# Predictions of a model fitted to DFT for known or invented materials (not calculations)

ML-r²SCAN+U run on Cu6Co4Cs3F31 (P-3) finished: C44 = 33 GPa
ML-r2SCAN meta-GGA run on PuInSr2O6 (P21/c) finished: C44 = 68 GPa
ML-r2SCAN meta-GGA run on Ir3Ni3Ga12In6Y2La4 (P-4m2) finished: C44 = 50 GPa
ML-r2SCAN meta-GGA run on MgRu6As3P (P-6m2) finished: C44 = 86 GPa
ML-r2SCAN meta-GGA run on Ca4PdNi2 (R-3m) finished: C44 = 22 GPa
ML-r2SCAN meta-GGA run on Al3Cu2AuZrSc2 (Amm2) finished: C44 = 65 GPa
ML-r²SCAN+rVV10 and r²SCAN run on InCa11P9 (Iba2) finished: C44 = 33 GPa
ML-r²SCAN+rVV10 run on Bi6PtAg2 (P-31m) finished: C44 = 18 GPa